Y$_3$FeAlSe$_7$ (space group P6$_3$)
functional: ML-r2SCAN and HSE06
total integrated IR intensity: 4176 km/mol

RbNbO3 (space group R3m)
functional: ML-r2SCAN
total integrated IR intensity: 7578 km/mol

Sc2GaCrO6 (space group R3)
functional: ML-r2SCAN+U and HSE06
total integrated IR intensity: 9694 km/mol

Li$_2$Ba$_3$V$_2$O$_7$Br$_4$ (space group C2/m)
functional: ML-r2SCAN
total integrated IR intensity: 8585 km/mol

Ag$_2$FeBS$_4$ (space group I-4)
functional: ML-r2SCAN
total integrated IR intensity: 2929 km/mol

Ba$_5$Sr$_3$O$_{12}$F (space group P6$_3$/m)
functional: ML-r2SCAN+U and HSE06
total integrated IR intensity: 8215 km/mol

BaTeF6 (space group Fddd)
functional: ML-r2SCAN
total integrated IR intensity: 2381 km/mol

Ra$_7$Te(BO$_3$)$_6$ (space group R-3)
functional: ML-r2SCAN
total integrated IR intensity: 23502 km/mol

Rb$_2$BaPu$_2$P$_3$O$_{14}$ (space group P2/c)
functional: ML-r2SCAN
total integrated IR intensity: 16050 km/mol

AlBO$_3$ (space group R-3c)
functional: ML-r2SCAN
total integrated IR intensity: 4534 km/mol

Mg$_4$ZnCd$_3$Ge$_8$Sb$_4$As$_{12}$ (space group P-1)
functional: ML-r2SCAN
total integrated IR intensity: 3223 km/mol

TiP2O6 (space group Fdd2)
functional: ML-r2SCAN
total integrated IR intensity: 10718 km/mol